Wherever a method is named below, the value is a machine-learned estimate of what it would give, not a calculation or measurement. Some random noise has been added.

Next is a single Cr interstitial added to a vacancy with four Sb on neighbouring lattice sites in Ge (remark: all defects neutral), where ML-hybrid DFT (HSE06) puts the incremental interstitial binding energy at 1.2 eV.
In this work, the pair binding energy (isolated defects minus complex) for neutral pair from neutral constituents for a nearest-neighbor Au_i–Na_i pair in cubic CdTe at the ML-hybrid DFT (HSE06) level is 0.9 eV.
Modelling Cu(111) bonded to tetragonal zirconia-type ZrO₂(101) with Mn at an areal density of 13.2 nm^-2 in between (remark: this method failed a lab check: a work of adhesion's change between two substrates) with ML-r2SCAN+rVV10, one finds that the relaxed work of separation (impurity left on the energetically preferred surface) is 2.0 J m-2.
Q: What is the ML-hybrid DFT (HSE06) E$_{bind}$ (neutral pair from neutral constituents, energy cost of separating the pair) for Te on Si's site next to interstitial Hf in diamond cubic Si (Fd-3m)? A: 0.8 eV.
The ML-hybrid DFT (HSE06) value of the cluster binding energy (isolated neutral vacancy and dopants minus the neutral cluster) for a vacancy whose nearest neighbours include one In and two Mg in Ge is 3.7 eV.
Result for a single Fe interstitial held at a single Zn4V defect in diamond cubic Si (Fd$\bar{3}$m, #227), ML-hybrid DFT (HSE06) level, attachment energy (one extra neutral interstitial joining a neutral cluster, positive if bound): 1.9 eV.
Estimated solute segregation energy (energy with the dopant at its preferred interface site less that with it in the semiconductor) for Te at a site normally held by Si at the interface of Si(110) with an overlayer of WNi₄ (remark: an idealized interface) (ML-DFT (r2SCAN)): about -1.7 eV.
Method: ML-hybrid DFT (HSE06); property: pair binding energy for neutral defects (> 0 is attractive); structure: Al on B's site next to Si on N's site in h-BN (P63/mmc); value: 0.8 eV.
